ML-HSE06 predicts that the cubic NpP₂O₇ (100) surface (from the bulk band edges) has a valence band maximum below the vacuum level of 9.35 eV.

ML-HSE06 gives the (111) surface of C9H7BrNiN3O2 (P-1) (from the bulk band edges) a valence band maximum below the vacuum level of 6.39 eV.

ML-r2SCAN gives the TiO₂ (110) surface (Ima2, #46) (from the bulk band edges) a valence band maximum below the vacuum level of 7.74 eV.

ML-HSE06 gives the Li₉In₂N₅ (110) surface (P1̄, #2) (from the bulk band edges) a valence band maximum below the vacuum level of 3.91 eV.

ML-HSE06 predicts that the Na₂Al₂Te₃S (011) surface (P1, #1) (from the bulk band edges) has a valence band maximum below the vacuum level of 5.88 eV.

ML-r2SCAN predicts that the (10-11) surface of CaSiTeO6 (P6322) (from the bulk band edges) has a valence band maximum below the vacuum level of 7.65 eV.

ML-r²SCAN+rVV10 gives the Na₄CoGa₃O₈ (011̄2) surface (R3̄m, #166) (from the bulk band edges) a valence band maximum below the vacuum level of 4.93 eV.

ML-HSE06 gives the Na₃GaP₂ (001) surface (Ibam, #72) (from the bulk band edges) a valence band maximum below the vacuum level of 3.10 eV.

ML-HSE06 gives the C₃H₆BiN₉O (001) surface (P2₁/c, #14) (from the bulk band edges) a valence band maximum below the vacuum level of 6.93 eV.

ML-HSE06 predicts that the RbRhF₆ (112̄0) surface (R3̄, #148) (from the bulk band edges) has a valence band maximum below the vacuum level of 9.41 eV.

ML-r2SCAN predicts that the (331) surface of Cs2NaCuF6 (Fm-3m) (from the bulk band edges) has a valence band maximum below the vacuum level of 7.02 eV.

ML-HSE06 gives the (110) surface of BaTi3ZnS2O14 (Cmcm) (from the bulk band edges) a valence band maximum below the vacuum level of 8.25 eV.

ML-HSE06 gives the SrMoF₆ (202̄1) surface (P3m1, #156) (from the bulk band edges) a valence band maximum below the vacuum level of 7.37 eV.

ML-HSE06 predicts that the SrBi₂Sb₂O₉ (100) surface (Aea2, #41) (from the bulk band edges) has a valence band maximum below the vacuum level of 7.80 eV.

ML-HSE06 gives the (11-20) surface of Ag6SeSN2O6 (R3c) (from the bulk band edges) a valence band maximum below the vacuum level of 5.88 eV.

ML-HSE06 predicts that the Mg₃V₂O₈ (110) surface (Cmce, #64) (from the bulk band edges) has a valence band maximum below the vacuum level of 9.23 eV.

ML-r2SCAN predicts that the MgSiP₂ (001) surface (P4̄m2, #115) (from the bulk band edges) has a valence band maximum below the vacuum level of 4.47 eV.

ML-r²SCAN+U gives the (100) surface of MgFeP4O12 (C2/c) (from the bulk band edges) a valence band maximum below the vacuum level of 6.38 eV.

ML-HSE06 predicts that the Ce₄CuO₉ (110) surface (Fmmm, #69) (from the bulk band edges) has a valence band maximum below the vacuum level of 6.49 eV.

ML-HSE06 predicts that the NaCu₂(SeO₄)₂(OH)₂ (201̄) surface (C2/m, #12) (from the bulk band edges) has a valence band maximum below the vacuum level of 9.27 eV.

ML-HSE06 gives the Pt₂MnO₆ (011̄) surface (P1̄, #2) (from the bulk band edges) a valence band maximum below the vacuum level of 8.32 eV.

ML-HSE06 predicts that the double perovskite Sr₂ScNbO₆ (101̄) surface (P2₁/c, #14) (from the bulk band edges) has a valence band maximum below the vacuum level of 7.22 eV.

ML-HSE06 predicts that the (110) surface of Ba7Ga4Te13 (C2/c) (from the bulk band edges) has a valence band maximum below the vacuum level of 5.11 eV.

ML-HSE06 predicts that the Sr₂ZrO₄ (010) surface (P2₁/c, #14) (from the bulk band edges) has a valence band maximum below the vacuum level of 5.11 eV.